ML-DFT-r2SCAN predicts that Mg6SnO8 in Fm-3m has a universal anisotropy index of 0.11.

ML-DFT-r2SCAN gives YPt₃Ga₂ intermetallic in P6/mmm, No. 191 a universal anisotropy index of 0.09.

ML-DFT-r2SCAN predicts that In₅P₃S₃ in Pmm2, No. 25 has a universal anisotropy index of 1.9.

ML-r2SCAN+rVV10 gives C14H7N4O12K in P-1 a universal anisotropy index of 4.

ML-r2SCAN+rVV10 predicts that ordered BaCuSb₀.₅P₀.₅ in P-6m2, No. 187 has a universal anisotropy index of 0.13.

ML-DFT-r2SCAN predicts that Sc₃PN in Cmcm, No. 63 has a universal anisotropy index of 0.14.

ML-DFT-r2SCAN predicts that CoBe₂Al₄ intermetallic in Cmcm, No. 63 has a universal anisotropy index of 0.4.

ML-DFT-r2SCAN gives the strontium cobalt copper germanide Sr₂CoCuGe₄ in P-3m1, No. 164 a universal anisotropy index of 0.9.

ML-DFT-r2SCAN predicts that the indium tin sulfide In₂Sn₂S₃ in C2/c, No. 15 has a universal anisotropy index of 1.4.

ML-DFT-r2SCAN gives the scandium iridium antimonide Sc₄Ir₃Sb in P4/mmm, No. 123 a universal anisotropy index of 0.9.

ML-DFT-r2SCAN predicts that LuNiV₄ intermetallic in Cmcm, No. 63 has a universal anisotropy index of 0.28.

ML-r2SCAN+rVV10 gives BaIn₂Bi₂ intermetallic in P6₃/mmc, No. 194 a universal anisotropy index of 0.4.

ML-DFT-r2SCAN gives Sr2CoNbO6 in P-1 a universal anisotropy index of 0.28.

ML-DFT-r2SCAN gives SrScSn2Si in I4mm a universal anisotropy index of 1.3.

ML-DFT-r2SCAN predicts that LuNbO4 in I41/amd has a universal anisotropy index of 4.

ML-DFT-r2SCAN gives Sc2Ni2Ga3 in Cmcm a universal anisotropy index of 0.6.

ML-DFT-r2SCAN gives ScPdInAl4 in P4/mmm a universal anisotropy index of 0.18.

ML-DFT-r2SCAN gives Y₄Ni₃Sn intermetallic in Pmm2, No. 25 a universal anisotropy index of 1.6.

ML-DFT-r2SCAN gives Sc₅Ag₄Al intermetallic in P4/mmm, No. 123 a universal anisotropy index of 1.5.

ML-DFT-r2SCAN gives La2Zn10Ga11Cu15 in P4/mmm a universal anisotropy index of 0.4.

ML-DFT-r2SCAN predicts that CuIr₂Zn₅ intermetallic in I4/mmm, No. 139 has a universal anisotropy index of 1.5.

ML-DFT-r2SCAN predicts that Rb3AgW2O8 in P-3m1 has a universal anisotropy index of 1.1.

ML-DFT-r2SCAN gives the potassium germanide KGe in Pnma, No. 62 a universal anisotropy index of 0.5.

ML-DFT-r2SCAN gives CaVPO5 in P3121 a universal anisotropy index of 0.7.